Estimates from a network trained on simulations.

Calculations on Se on P's site in Al2AsP (P-4m2) with ML-HSE06 (remark: further charges may be stable) yield a transition level below conduction band (0/-1) of 0.01 eV. With ML-HSE06, we obtain for Mg on Al's site in AgAlO2 (R-3m) (remark: further charges may be stable) a transition level below conduction band (0/-1) of 2.69 eV. Calculations on a missing Ba atom in ordered BaTe0.75Se0.25 (R3m, rhombohedral) with ML-r2SCAN+rVV10 with HSE06 band edges (remark: further charges may be stable) yield a transition level below conduction band (0/-1) of 1.77 eV. With ML-DD-RSH-CAM, we obtain for Sb replacing Te in K2Te (Fm-3m, cubic) (remark: further charges may be stable) a transition level below conduction band (0/-1) of 1.30 eV. With ML-HSE06, we obtain for C on As's site in CaGa2As2 (R-3m) (remark: further charges may be stable) a transition level below conduction band (0/-1) of 0.43 eV. With ML-HSE06, we obtain for O replacing F in YIrF6 (R-3, rhombohedral) (remark: further charges may be stable) a transition level below conduction band (0/-1) of 2.45 eV. With ML-HSE06, we obtain for O on W's site in WOS (P-3m1) (remark: further charges may be stable) a transition level below conduction band (0/-1) of 0.83 eV. With ML-HSE06, we obtain for a missing K atom in KFeO2 (R-3m, rhombohedral) (remark: further charges may be stable) a transition level below conduction band (0/-1) of 2.77 eV. Calculations on Cd vacancy in BaCd14Se7S8 (P1) with ML-r2SCAN+rVV10 with HSE06 band edges (remark: further charges may be stable) yield a transition level below conduction band (0/-1) of 1.01 eV. With ML-r2SCAN+rVV10 with HSE06 band edges, we obtain for Tm on Te's site in CaTm2Te4 (P2/m) (remark: further charges may be stable; 4f levels left out) a transition level below conduction band (0/-1) of 0.01 eV. With ML-DD-RSH-CAM, we obtain for Li on Cd's site in Cd2TeSe (I-42d) (remark: further charges may be stable) a transition level below conduction band (0/-1) of 1.52 eV. With ML-HSE06, we obtain for C replacing N in BN (P63mc, hexagonal) (remark: further charges may be stable) a transition level below conduction band (0/-1) of 5.52 eV.